Output of a DFT surrogate for possibly hypothetical materials

[ML-r²SCAN with hybrid band edges] amorphous Sc0.8Hf0.2Se0.97N0.42 on 4H-SiC (remark: a learned potential made the glass; this method failed a lab check): conduction-edge offset (Sc₀.₈Hf₀.₂Se₀.₉₇N₀.₄₂ relative to 4H-SiC) = 0.01 eV
[an ML model of the study of a defect (r²SCAN+rVV10, against HSE06's band edges)] Ge2TeI2 (R-3m), interstitial In (remark: further charges may be stable): energy of formation of the defect with the Fermi energy at the gap centre, in the growth limit that favours it = 1.75 eV
[ML-GW (G0W0 from r²SCAN)] HgZnTeSe (Cc): estimated bandgap energy = 0.93 eV
[ML-r2SCAN] Ga₂₄CoNi₇Au₈ (Imma): free-carrier plasma frequency = 4.25 eV
[ML-HSE06] (100)-oriented As₂Ge₇ surface (P2₁/c), from the bulk band edges: IP = 4.84 eV
[ML-r2SCAN] CaLaRhAu (Amm2): free-carrier plasma frequency = 3.74 eV
[ML-r²SCAN with HSE06 band edges] C₁₂H₁₈N₂O₂ (C2/c), boron atom occupying a carbon lattice site (remark: further charges may be stable): (0/-1) thermodynamic transition level above the valence band edge = 2.65 eV
[ML-r2SCAN] (101)-oriented CuPt surface (P4/mmm): energy of adsorption of OOH (r²SCAN meta-GGA) = 3.70 eV
[ML-r²SCAN+U+rVV10 and HSE06] Fe(Sc₂PO₄)₂·2H₂O (P2₁/c): static dielectric constant ε_0 = 11.1
[ML-PBEsol] Y₇Hf₂Fe₈SbP₇ (Pnma): ΔE_f = -1.00 eV per atom
[ML-r²SCAN+U] Ga2MnO4 (Imma), at 300 K: lattice thermal conductivity κ_pure of isotopically pure material = 16.6 W/(m·K)
[ML-r²SCAN+rVV10 with HSE06 band edges] tetragonal BaO₂(001) covered by mullite-type Bi₂Al₄O₉(010): valence-band offset (Bi₂Al₄O₉ minus BaO₂) = -0.92 eV